Estimated by a model fitted to DFT

Crystal  System  Method  Energy gain upon As_N(0) + I_N(+2) → As_N–I_N(+2) [eV]
2H-AlN  nearest-neighbour configuration of substitutional As on the N site and I substituting for N  estimated HSE06  0.12